Crystal & Space group & System & Functional & Remark & Result \\
\hline
KPaN2 & R-3m & - & ML-r2SCAN, quasi-harmonic to first order & - & mean linear thermal expansion coefficient at room temperature from r2SCAN 11.0 ×10⁻⁶ K⁻¹ \\
Na2GeSe3 & P21/c, no. 14 & (001) surface, from the bulk band edges & ML-HSE06 & - & IP 5.55 eV \\
rock salt-structured KBr(001)/Pt3Sn(111) interface & - & - & ML-r2SCAN+rVV10 with HSE06 band edges & - & n-type Schottky barrier 3.01 eV \\
c-BN(001) contacted by ScZn12 & - & - & ML-r2SCAN & - & interface energy E_int 3.91 J/m2 \\
non-crystalline Sb0.13Te0.48Se0.39 & - & - & ML-r2SCAN+rVV10 & a learned potential made the glass & formation energy 0.03 eV per atom \\
InP(110) contacted by Ta5B6 & - & - & ML-r2SCAN with HSE06 band edges & this method failed a lab check & n-type Schottky barrier 0.30 eV \\
Sr0.5Pb0.5ZrO3/KTaO3 on PbSn0.5Ti0.5O3(001) & - & - & an ML model of a dielectric-dependent hybrid + spin-orbit coupling & this method failed a lab check & conduction band offset ΔEc (positive if lower in the first layer) -1.49 eV \\
non-crystalline silicon aluminum oxynitride (Al/(Si+Al) = 0.48, N/(N+O) = 0.49) & - & - & ML-r2SCAN+rVV10 & a learned potential made the glass & elastic modulus 182 GPa \\
C11H13ON4Cl & P1, no. 1 & (001) surface & ML-r2SCAN+rVV10 & - & surface energy per unit area 0.11 J/m2 \\
ScSn on a-ZrO2 & - & - & ML-r2SCAN & a learned potential made the glass & rigid work of separation 2.77 J/m2 \\
Pm-3m BaMoO3(100) on Fd-3m MgAl2O4(100) & - & - & ML-r2SCAN+rVV10 with HSE06 band edges & this method failed a lab check & n-type Schottky barrier 2.74 eV \\
amorphous Si28Mg27Ni23Cr22 oxide & - & - & ML-r2SCAN & a learned potential made the glass & static dielectric constant 9.3 \\
non-crystalline Si0.83Ta0.17O2.08 & - & - & ML-HSE06 & a learned potential made the glass & estimated gap with tail states 5.60 eV \\
(Gd,Na)Ox-inserted amorphous SiO2/HfO2 (inserted cations: 50% Gd, 50% Na) & - & - & ML-r2SCAN & a learned potential made the glass; this method failed a lab check; the HfO2 is largely crystalline & change in threshold voltage -1.101 V \\
monolayer phosphorene on graphite & - & - & ML-r2SCAN+rVV10 & - & unrelaxed W_sep 0.34 J/m2 \\
Ga3V4N7 & P3m1, no. 156 & (0001) surface & ML-r2SCAN & - & surface energy per unit area 1.07 J/m2 \\